A fitted model's guesses for real and hypothetical materials (not calculations):

Crystal  Space group  Theory  Bulk modulus [GPa]
monoclinic Nb5Dy4Te2PO19  P21/m  ML-DFT-r2SCAN  109
triclinic LiBa4Ge20H16N7O20  P-1  ML-r²SCAN+rVV10  37
rhombohedral PdS2O6F2  R-3  ML-DFT-r2SCAN  19
orthorhombic GeS2  Ima2  ML-DFT-r2SCAN  16